Rough figures, taken from calculations and perturbed at random

- baddeleyite-type HfO2, Hf monovacancy adjacent to a single Ti atom replacing Hf: approximate HSE06 (remark: the host may rearrange around Ti_Hf–v_Hf(0); Ti_Hf–v_Hf can rearrange into a lower defect; v_Hf(+1) can rearrange into a lower defect; the host may rearrange around v_Hf(+1); a lower state of v_Hf(+1) may be missing) complex binding energy with E_F at the host's own trapped hole's level -0.52 eV